Surrogate-model predictions

| crystal | method | work of separation (WoS) [J/m2] |
|---|---|---|
| cubic Si(100) deposited on NaCl-type KH(110) | ML-r2SCAN+rVV10 | 1.52 |
| B1 LiF(100) deposited on rhombohedral AgScO2(01-12) | ML-r2SCAN+rVV10 | 0.62 |